# ML estimates for possibly hypothetical materials (not first-principles results)

Calculations on orthorhombic Sc3Ni10BSb (space group Fdd2) with ML-DFT (r2SCAN) yield a mean imaginary dielectric constant ε₂ due to interband transitions at wavelengths of 800 to 2500 nm of 48.9. Calculations on Ca2Al3Sn2Pt5 (space group P1) with ML-DFT (r2SCAN) yield a mean imaginary dielectric constant ε₂ due to interband transitions at wavelengths of 800 to 2500 nm of 42.6. With ML-DFT (r2SCAN), we obtain for YHf2Fe3CoB6Rh2 (space group R-3m) a mean imaginary dielectric constant ε₂ due to interband transitions at wavelengths of 800 to 2500 nm of 36.4. With ML-DFT (r2SCAN), we obtain for Ca3Sn (space group P-6m2) a mean imaginary dielectric constant ε₂ due to interband transitions at wavelengths of 800 to 2500 nm of 14.0. With ML-r2SCAN+rVV10, we obtain for hexagonal KTi3Bi5 (space group P6/mmm) a mean imaginary dielectric constant ε₂ due to interband transitions at wavelengths of 800 to 2500 nm of 22.7. Calculations on hexagonal Mg10Ir3Ga3 (space group P-62m) with ML-DFT (r2SCAN) yield a mean imaginary dielectric constant ε₂ due to interband transitions at wavelengths of 800 to 2500 nm of 51.5. With ML-DFT (r2SCAN), we obtain for cubic CeZn2 (space group Fd-3m) a mean imaginary dielectric constant ε₂ due to interband transitions at wavelengths of 800 to 2500 nm of 55.3. Calculations on cubic HfRhPdCu (space group F-43m) with ML-DFT (r2SCAN) yield a mean imaginary dielectric constant ε₂ due to interband transitions at wavelengths of 800 to 2500 nm of 42.0.